Li(110) coating on Al2O3(100) (β-gallia structure)
functional: ML-r2SCAN+rVV10
remark: this method failed a lab check
separation work: 0.54 J/m2

RbCuF3 (rubidium copper trifluoride) (R-3), (01-12) facet, from the bulk band edges
functional: ML-r2SCAN+U
valence band maximum below the vacuum level: 5.62 eV

75.8SnO2·21.7In2O3·2.5Al2O3 glass
functional: ML-DFT-r2SCAN
remark: a learned potential made the glass
low-frequency dielectric constant: 15.0

a-ZrO2–Mo3Si interface, interfacial oxygen 4.5 nm⁻²
functional: ML-DFT-r2SCAN
remark: a learned potential made the glass; this method failed a lab check
WF_eff: 4.36 eV

P-4m2 Ga2AsP(001) [zincblende (100)] on P63/mmc MoTe2(0001)
functional: ML-r2SCAN+rVV10
remark: this method failed a lab check
ideal work of separation (W_sep): 0.38 J/m2

interface of InP with Al0.75In0.25As, pseudomorphic on In0.8125Al0.1875P(001)
functional: ML-HSE06 + spin-orbit coupling
remark: this method failed a lab check
valence-band offset (InP minus In0.25Al0.75As): -0.04 eV

YPdSb(0001) (P63/mmc)
functional: ML-r2SCAN+rVV10
surface energy γ: 1.38 J/m2

Ni2CoPdTe6 (R3), neutral Co vacancy (V_Co), cobalt chemical potential at its upper limit
functional: ML-DFT-r2SCAN
defect formation enthalpy ΔH_f: 0.76 eV

LaNiIr(103) (Imma)
functional: ML-DFT-r2SCAN
E_vac − E_F: 3.10 eV

Ra2Ti2Cd4RhO13(310) (P2/c)
functional: ML-DFT-r2SCAN
surface energy γ: 0.86 J/m2

Ac2ONF (P3m1)
functional: ML-DFT-r2SCAN
effective mass (holes): 2.93 m0

GdBi3O6 (P-42m)
functional: ML-r2SCAN+rVV10
effective mass (holes): 2.30 m0

SrFeSbO6 (P312)
functional: ML-DFT-r2SCAN
effective mass (holes): 6.8 m0

30.7La2O3·36.6SiO2·32.7HfO2 glass
functional: ML-r2SCAN+rVV10
remark: a learned potential made the glass
volumetric mass density: 6.08 g/cm3

MgZn5InSn5Pt4(015) (Immm)
functional: ML-DFT-r2SCAN
E_vac − E_F: 4.29 eV

amorphous Ti61Sc20Y19 oxide
functional: ML-DFT-r2SCAN
remark: a learned potential made the glass
estimated E_g (with band tails): 3.11 eV

cubic Ir(111) contact to hexagonal AlN(0001)B, lattice match 2
functional: ML-r2SCAN+rVV10 with HSE06 band edges
remark: this method failed a lab check
Φ_Bn: 2.98 eV

Y2PtSe4 (P-1), Pt vacancy
functional: ML-DFT-HSE06
remark: further charges may be stable
(0/+) donor level above the valence band: 0.30 eV

H2Si2O3 (hydrogen silsesquioxane) (R-3)
functional: ML-r2SCAN and PBEsol+U
total (electronic + ionic) dielectric constant: 3.68

BiVO4 (bismuth vanadate) (I41/amd), migration of the Bi vacancy, ion charge: 3, path: the easiest
functional: ML-r2SCAN on a learned potential's paths
barrier height for migration: 2.33 eV

Mg2Ni2In (Immm)
functional: ML-DFT-r2SCAN
Drude plasma frequency: 5.61 eV

Ba3In4O9 (R32)
functional: ML-DFT-HSE06
estimated E_gap: 3.11 eV

a-Sc0.7Y0.3O1.5/monolayer MoTe2 interface
functional: ML-r2SCAN with hybrid band edges
remark: a learned potential made the glass; this method failed a lab check
conduction-edge offset (Sc0.7Y0.3O1.5 relative to MoTe2): 2.61 eV

ZrRuSi/Ge(111) Schottky contact
functional: ML-r2SCAN with HSE06 band edges
remark: this method failed a lab check
Φ_Bn: 0.48 eV

ZnInSbTe (Cc)
functional: ML-r2SCAN+rVV10
ΔE_f: -0.33 eV atom⁻¹

Sc2ZrC2 (Immm)
functional: ML-DFT-PBEsol
resistivity ρ at 300 K: 22.9 micro-ohm cm

IrPTe (Pbca), As incorporated on the P sublattice (As_P), at the allowed chemical potentials that minimize its formation energy
functional: ML-r2SCAN with HSE06 band edges
remark: further charges may be stable
midgap formation energy: 0.11 eV

Y3BiO6 (Cmc21)
functional: ML-r2SCAN+rVV10
shear modulus of elasticity: 51 GPa

monolayer BiOCl on Tl(0001)
functional: ML-r2SCAN+rVV10 with HSE06 band edges
remark: this method failed a lab check
Φ_Bn: -0.42 eV

LaGe/CdSe(0001) Schottky contact
functional: ML-r2SCAN with HSE06 band edges
remark: this method failed a lab check
Φ_Bn: -0.61 eV

In5Rh5O14 (Imm2)
functional: ML-DFT-r2SCAN
compression modulus: 183 GPa

TlIn3S5 (C2/m)
functional: ML-r2SCAN and r2SCAN+rVV10
high-frequency dielectric constant ε_∞: 6.86